All results below come from a machine-learned surrogate that estimates what the named method would give; none is a calculation or measurement. Some random noise has been added.

The relaxed work of adhesion obtained with surrogate r2SCAN+rVV10 for the Cu(001)/Ta-terminated TaB2(0001) interface after the addition of N at an areal density of 3.8 nm^-2 (remark: this method has passed no lab check, and failed one on pairs that react) is 3.63 J/m².
For a defect pair of substitutional P on the O site and an interstitial Cu atom (P_O–Cu_i) in B1 magnesia, the pairing energy for neutral pair from neutral constituents (positive means attraction) at the surrogate HSE06 level of theory is 5.4 eV.
[surrogate HSE06] The binding energy (positive if they attract) (between neutral defects) for scandium incorporated on the silicon sublattice next to cadmium incorporated on the silicon sublattice in beta-Si3N4 is 0.1 eV.
[surrogate r2SCAN] The dopant segregation energy (positive if the dopant prefers the semiconductor interior to every interface site) for an interface between RhSi and Si(110) containing Be at a site normally held by Si (remark: an idealized interface) is -2.30 eV.
Density functional theory with surrogate HSE06 puts the interstitial binding energy (relative to the existing neutral cluster and a distant neutral interstitial, positive if bound) for the Mo_i defect trapped by a monovacancy with two Be substituted in its first shell in Ge at about 2.27 eV.
For reference, the surrogate HSE06 binding energy (positive if they attract) (between neutral defects) for the chromium-nitrogen pair (Cr_i–N_O) in ZnO is 3.1 eV.
With surrogate HSE06, the binding energy (positive if they attract) (between neutral defects) for interstitial Ni complexed with Sb on a lattice site in α-germanium is about 0.44 eV.
Method: surrogate HSE06; property: binding energy of the complex (energy cost of separating the pair) for neutral pair from neutral constituents; structure: an interstitial Nb atom complexed with an interstitial Co atom in gallium nitride (GaN); value: 2.32 eV.
The value we adopt for the surrogate r2SCAN segregation energy (dopant energy at the best interface site minus that inside the semiconductor) of In on a host lattice site placed at the PtPb4-on-Ge(111) interface (remark: an idealized interface) is -1.04 eV.
In this work, the relaxed adhesion energy (work per area to split the interface, minimized over which surface keeps the impurity) for a film of Ni(111) on ZrN(110) with an amount of S equivalent to 2/3 ML at the interface (remark: this method has passed no lab check, and failed one on pairs that react) at the surrogate r2SCAN+rVV10 level is 2.4 J/m².
Surrogate r2SCAN+rVV10 predicts the relaxed film-substrate work of separation for Bi(0001) in contact with W-terminated W2B(001) across an interface containing 7.3 O atoms per square nanometre (remark: this method has passed no lab check, and failed one on pairs that react) to be 0.82 J/m².
The surrogate r2SCAN prediction for the dopant segregation energy (best interface site relative to the semiconductor interior, negative if the interface is preferred) of one Cl atom in an interstitial position at the Er/Si(001) interface (remark: an idealized interface) is -5.61 eV.
With exchange and correlation described by surrogate HSE06, the pairing energy (energy released on pairing) for neutral pair from neutral constituents for Mg at the Ti position next to Ni at the Ti position in rutile titania (P42/mnm) is 0.61 eV.
The short answer is that the surrogate HSE06 binding energy (positive if they attract) (between neutral defects) for As on O's site next to W on Zr's site in monoclinic ZrO2 (P21/c) is about 1.2 eV.
The surrogate r2SCAN interface segregation energy for the C-on-Si substitution at the junction of VP4 and SiGe(001) (remark: an idealized interface) is -0.3 eV.
System: selenium substituting for carbon paired with bromine substituting for carbon in 4H-silicon carbide; functional: surrogate HSE06; pair binding energy (neutral pair from neutral constituents, isolated defects minus complex): -0.2 eV.
Question: For a nearest-neighbor Mn<sub>i</sub>–Ti<sub>In</sub> pair in cubic indium oxide, what is the E<sub>bind</sub> (neutral pair from neutral constituents, > 0 is attractive) in surrogate HSE06? Answer: about 0.0 eV.
